{"compound": "Y27NiB53", "space_group": "P-6m2", "system": "(10-11) slab", "method": "ML-r²SCAN", "adsorption energy of H by r2SCAN [eV]": -1.28}
{"compound": "a-In27.8Sn5.1Zn3.5Hf2.7O60.9", "method": "ML-r²SCAN", "remark": "a learned potential made the glass", "static dielectric constant": 16.3}
{"compound": "Ra2SnOF6", "space_group": "Cc", "method": "ML-r²SCAN", "electronic permittivity": 2.55}
{"compound": "PbF2(110) [Fm-3m]/HgCdO2(11-1) [C2/m] interface", "method": "ML-r2SCAN+rVV10 with HSE06 band edges", "valence offset (film less substrate) [eV]": -1.08}
{"compound": "amorphous SiO2/HfO2 gate stack with 50% Rb–50% P oxide dipole layer", "method": "ML-r²SCAN", "remark": "a learned potential made the glass; this method failed a lab check; the HfO2 is largely crystalline", "threshold shift [V]": -1.205}
{"compound": "Ca2CdZnO4", "space_group": "I-42m", "system": "at 300 K", "method": "ML-r²SCAN", "isotopically pure lattice thermal conductivity [W/(m K)]": 10.6}
{"compound": "a-Sn18.1Mg8.3Zr8.3Si1.4O63.9", "method": "ML-r2SCAN with HSE06's shift", "remark": "a learned potential made the glass; this method failed a lab check", "estimated Tauc gap [eV]": 3.55}
{"compound": "a-Si24.9B5.4P3.4O66.3", "method": "ML-r2SCAN with HSE06's shift", "remark": "a learned potential made the glass; this method failed a lab check", "estimated Tauc gap [eV]": 8.07}